A fitted model's guesses for possibly hypothetical materials.

We ran ML-DFT (r2SCAN) on Sn2AlTe4 [#12] and found that its bare plasma frequency ωpl is 2.71 eV.

We ran ML-DFT (r2SCAN) on the (310) surface of Zr3Rh [P42/n] and found that its WF is 3.63 eV.

When a film of Ni3Sb on ZnTe (001) is calculated with ML-DFT (r2SCAN), the interfacial energy is 0.82 J/m².

We ran ML-r2SCAN with HSE06's shift on amorphous As8Ge3Se71Te18 (remark: a learned potential made the glass; this method failed a lab check) and found that its estimated Tauc band gap is 1.10 eV.

When Cr4BaS7 [#15] is calculated with ML-DFT (r2SCAN), the bulk modulus K is 62 GPa.

We ran ML-r2SCAN+rVV10 on P41212 SiO2(001) on Fm-3m BaO(100) (remark: this method failed a lab check) and found that its ideal work of separation is 2.18 J/m².

We ran ML-DFT (r2SCAN) on the (100) Pt2Pd surface [#225] and found that its WF is 5.31 eV.

We ran an ML model of a dielectric-dependent hybrid with spin–orbit coupling on the β-(AlxGa1−x)2O3 (x = 0.25)–β-(AlxGa1−x)2O3 (x = 0.625) heterointerface, pseudomorphic on β-In0.5Ga1.5O3(001) (remark: this method failed a lab check) and found that its conduction band offset of β-Al1.25Ga0.75O3 with respect to β-Al0.5Ga1.5O3 is 0.66 eV.

When the (11-1) Mg5K2B4N8 surface [#15] is calculated with ML-DFT (r2SCAN), the ionization potential is 3.35 eV.

When a neutral La vacancy in BaLaCr2Ni10 [Fmmm] (La-rich) is calculated with ML-DFT (r2SCAN), the formation energy is 3.98 eV.

We ran ML-r2SCAN+U on AuBiIn2O4 [#15] (remark: without LO-TO splitting) and found that its highest optical phonon frequency at Γ is 614 cm^-1.

When ThGa2O5 [#63] is calculated with ML-DFT (r2SCAN) (remark: without LO-TO splitting), the highest optical phonon frequency at Γ is 759 cm^-1.

We ran ML-r2SCAN+U on a neutral O-site vacancy in MoB2O6 [#13] (oxygen-rich environment) and found that its formation energy is 3.18 eV.

We ran ML-hybrid DFT (HSE06) on Al3YAs4 [#8] and found that its estimated band gap Eg is 1.67 eV.

When cubic CaO (100) deposited on cubic K2Se (110) is calculated with ML-r2SCAN+rVV10 with HSE06 band edges, the valence band offset of CaO with respect to K2Se is -0.69 eV.

When SnAg2Sc2Ba2S8 [#121] is calculated with ML-DFT (r2SCAN), the r2SCAN high-frequency relative permittivity is 5.92.